| Formula | Theory | Remark | Result |
|---|---|---|---|
| 1L-GeS contacted by HfTe2 | ML-r2SCAN+rVV10 | - | energy per unit area to separate the interface into unrelaxed slabs 0.3 J/m^2 |
| a-SnO2-WO3-HfO2-GeO2 (26 mol% WO3, 21 mol% HfO2 and 13 mol% GeO2, balance SnO2) | ML-r2SCAN+rVV10 | a learned potential made the glass | formation energy -2.2 eV/atom |